{"formula": "TmCrO4", "sg": "I4122", "xc": "ML-r2SCAN+U and HSE06", "Δn": 0.211}
{"formula": "TiO(NO3)2", "sg": "P-3, no. 147", "xc": "ML-DFT-HSE06", "Δn": 0.118}
{"formula": "Y7MgCd12Pt12O48", "sg": "Cm", "xc": "ML-r2SCAN, of the electrons alone, at long wavelengths", "Δn": 0.163}
{"formula": "Sr3Mo2O9", "sg": "R-3c", "xc": "ML-r2SCAN+U, of the electrons alone, at long wavelengths", "Δn": 0.097}
{"formula": "Tb2CuO4", "sg": "Cmce, no. 64", "xc": "ML-DFT-HSE06", "Δn": 0.223}
{"formula": "Sr2Nb2O7", "sg": "R-3m, no. 166", "xc": "ML-r2SCANh, of the electrons alone, at long wavelengths", "Δn": 0.062}
{"formula": "LiErF4", "sg": "P2/c", "xc": "ML-DFT-HSE06", "Δn": 0.034}
{"formula": "NdGdScInO6", "sg": "Pnma, no. 62", "xc": "ML-DFT-HSE06", "Δn": 0.040}
{"formula": "Sr2WN3", "sg": "P-31c, no. 163", "xc": "ML-DFT-r2SCAN", "Δn": 0.149}
{"formula": "Ca3ZrHf2Si3O15", "sg": "C2/c, no. 15", "xc": "ML-PBE0, of the electrons alone, at long wavelengths", "Δn": 0.054}
{"formula": "C4H4Br2O4", "sg": "P21/c, no. 14", "xc": "ML-r2SCAN and r2SCAN+rVV10", "Δn": 0.203}
{"formula": "AuInS3", "sg": "P21/m, no. 11", "xc": "ML-r2SCAN and r2SCAN+rVV10", "Δn": 0.836}
{"formula": "BiGa(SeO3)3", "sg": "Pmmm", "xc": "ML-DFT-HSE06", "Δn": 0.089}
{"formula": "K3MnH5", "sg": "I4/mcm", "xc": "ML-r2SCAN and HSE06", "Δn": 0.018}
{"formula": "RbCdCl3", "sg": "Pm-3m, no. 221", "xc": "ML-DFT-HSE06", "Δn": 0.000}
{"formula": "Ag2MnF6", "sg": "P-3, no. 147", "xc": "ML-r2SCAN+U and HSE06", "Δn": 0.037}